These calculated values have been blurred a little, so none is exact

Q: What does approximate HSE06 give for the first-neighbour pair formed by one Ga atom in place of a host Al atom and the N_O substitutional defect in corundum (Al2O3)?
A: The thermodynamic +1/0 level above the valence band is 1.22 eV.

Q: What does approximate HSE06 give for substitutional B on the Al sublattice paired with a S atom occupying a N site in wurtzite AlN?
A: The equilibrium binding energy at mid-gap is 1.16 eV.

Q: What does approximate HSE06 give for the B_Si-H_i complex in HfSiO4 [I41/amd]?
A: The binding energy associated with B_Si(-1) + H_i(-1) → B_Si–H_i(-2) is -0.58 eV.

Q: What does approximate HSE06 give for the V_Si defect directly beside an extra O atom between lattice sites in SiGe, ordered as zinc blende (the real alloy is random) (remark: v_Si–O_i(-2) can rearrange into a lower defect)?
A: The binding energy of the -2 complex is 0.69 eV.

Task: estimate the approximate HSE06 result for Ga on the Si site next to substitutional Sn on the Si sublattice in α-quartz SiO2.
Answer: complex binding energy, Ga_Si(-1) + Sn_Si(0) → Ga_Si–Sn_Si(-1) -0.28 eV

Task: estimate the approximate HSE06 result for La in place of one Zr atom paired with a W_Hf substitution in Hf0.5Zr0.5O2 in hafnia's polar orthorhombic form, with Hf and Zr in alternate (001) planes (remark: La_Zr–W_Hf(-7) may not be converged; some electrons of La_Zr–W_Hf(-7) may be the host's own; the host may rearrange around La_Zr–W_Hf(-7); some electrons of W_Hf(-6) may be the host's own; W_Hf(-6) may not be converged; the host may rearrange around W_Hf(-6)).
Answer: fixed-charge binding energy for La_Zr(-1) + W_Hf(-6) → La_Zr–W_Hf(-7) -0.14 eV

Task: estimate the approximate HSE06 result for a complex of the N interstitial and the H interstitial at nearest-neighbour separation in monoclinic HfO2 [P21/c] (remark: H_i–N_i can rearrange into a lower defect; N_i can rearrange into a lower defect).
Answer: charge-neutral pair binding energy 3.45 eV

Task: estimate the approximate HSE06 result for a single P vacancy with a vacancy left by a missing Ga atom as its nearest neighbour in zinc-blende GaP.
Answer: (-2/-3) level measured from the valence band maximum 2.37 eV